# Learned estimates of DFT results

ML-r2SCAN predicts that Pd4CsHf2P4 (space group Pm, monoclinic) has an intraband plasma frequency of 2.10 eV.